Calculated results with some random noise added

formula  space group  case  functional  ε(+1/0) above the valence band maximum [eV]
wurtzite AlN  -  one Ga atom in place of a host Al atom and a single Zr atom replacing Al side by side  approximate HSE06  4.8
diamond-cubic Ge  Fd-3m  complex of S on the Ge site and a vacancy on the Ge site  approximate HSE06  -0.48